crystal  symmetry  system  theory  solution enthalpy referenced to the pure solute element [eV]
Ti  P63/mmc  dilute Ru solute  ML-r2SCAN  -0.23
Bi  R3̄m  dilute Mn solute  ML-r²SCAN+rVV10  1.04
Hf  P6₃/mmc  dilute W solute  ML-r2SCAN  1.38
Zr  P6/mmm  dilute Ge solute  ML-r2SCAN  -1.08
face-centered cubic Pt  -  dilute As solute  ML-r2SCAN  0.24
fcc Ni  -  dilute Ca solute  ML-r2SCAN  1.81
Ir  Fm-3m  dilute In solute  ML-r2SCAN  0.51
Nb  Im3̄m  dilute Zn solute  ML-r2SCAN  -0.06
Mn  P4₁32  dilute Cr solute  ML-r2SCAN  0.08
Co  Fm-3m  dilute Zr solute  ML-r2SCAN  0.27